A fitted model's guesses for materials that may not exist

Q: What does ML-DFT-HSE06 give for Zr2VAs4P2O21 in P1?
A: The electronic permittivity is 2.98.

Q: What does ML-DFT-r2SCAN give for CsVO3 in Pbcm?
A: The electronic permittivity is 3.03.

Task: estimate the ML-DFT-HSE06 result for BaCa2As2 in P-3m1.
Answer: electronic permittivity 6.39

Task: estimate the ML-DFT-HSE06 result for Cu2SiW4O15 in P1.
Answer: electronic permittivity 5.14

Task: estimate the ML-DFT-r2SCAN result for KPbF3 in R3c.
Answer: electronic permittivity by r2SCAN 2.57

Q: What does ML-DFT-r2SCAN give for YHfN2F in P-3m1?
A: The electronic permittivity by r2SCAN is 5.80.

Task: estimate the ML-r2SCAN+rVV10 and HSE06 result for Rb2CoTe2 in Ibam.
Answer: electronic permittivity 4.44

Q: What does ML-DFT-HSE06 give for Ba2CrInO6 in Fm-3m?
A: The electronic permittivity is 5.66.

Q: What does ML-DFT-HSE06 give for SrAl2O4 in Ama2?
A: The electronic permittivity is 2.65.

Task: estimate the ML-DFT-r2SCAN result for In3AsO7 in P21/m.
Answer: electronic permittivity 4.43

Task: estimate the ML-DFT-HSE06 result for K5(AsO4)F2 in Pbam.
Answer: electronic permittivity 2.19

Q: What does ML-HSEsol give for Ga3B2As5 in C2?
A: The electronic permittivity is 10.8.

Task: estimate the ML-DFT-HSE06 result for Hg3VO4·6H2O in R3.
Answer: electronic permittivity 3.14

Task: estimate the ML-DFT-r2SCAN result for SeO3 in Fddd.
Answer: electronic permittivity by r2SCAN 2.83

Task: estimate the ML-DFT-r2SCAN result for Ba5SrMg2Si4Te16 in C2.
Answer: electronic permittivity by r2SCAN 6.82

Task: estimate the ML-DFT-r2SCAN result for NaGa(NO4)F in C2/c.
Answer: electronic permittivity 2.50

Task: estimate the ML-DFT-r2SCAN result for Na2MgO2 in Ibam.
Answer: electronic permittivity 2.68

Task: estimate the ML-DFT-HSE06 result for Gd2Mo2O7 in I41/a.
Answer: electronic permittivity 5.85

Q: What does ML-DFT-r2SCAN give for La2O2S in Pnma?
A: The electronic permittivity by r2SCAN is 4.93.

Task: estimate the ML-DFT-r2SCAN result for K2TaNbO6 in Pmmm.
Answer: electronic permittivity 5.19

Task: estimate the ML-DFT-r2SCAN result for In3TeCl7 in Cm.
Answer: electronic permittivity by r2SCAN 3.82

Q: What does ML-DFT-r2SCAN give for SnW4Tc2Se8 in P1?
A: The electronic permittivity is 16.2.

Q: What does ML-DFT-r2SCAN give for NaAgAl2S4 in Pc?
A: The electronic permittivity by r2SCAN is 4.37.

Task: estimate the ML-DFT-HSE06 result for BaU2TeO9 in P21.
Answer: electronic permittivity 3.94

Q: What does ML-DFT-HSE06 give for Al17Si2P17 in R3m?
A: The electronic permittivity is 7.70.

Task: estimate the ML-DFT-r2SCAN result for InGaAl2S4 in I422.
Answer: electronic permittivity 8.5

Q: What does ML-r2SCAN and HSE06 give for YbV7O19 in P-6c2?
A: The electronic permittivity is 3.83.

Q: What does ML-DFT-r2SCAN give for MgAl3SiN5 in Pmn21?
A: The electronic permittivity is 4.19.

Task: estimate the ML-r2SCAN+U and HSE06 result for Sr2Co(OH)6 in P21/c.
Answer: electronic permittivity 2.91

Task: estimate the ML-DFT-r2SCAN result for La5InS8 in I-4.
Answer: electronic permittivity by r2SCAN 8.2

Q: What does ML-r2SCAN and r2SCAN+rVV10 give for Mg2In2Se4O in P-3m1?
A: The electronic permittivity is 6.02.

Q: What does ML-DFT-HSE06 give for Rb8YAl3F20 in P1?
A: The electronic permittivity is 1.96.